Surrogate-model predictions for materials that may not exist:

ML-r2SCAN meta-GGA run on Mn₂Ni₃Ge₄Pd₄ [F222, #22], Pd/Ge site exchange, charge: 0 finished: antisite pair formation energy (nearby sites) = 0.94 eV
ML-r2SCAN meta-GGA run on Ti₂GeSb₃ [P4̄m2, #115] finished: unscreened plasma frequency = 3.08 eV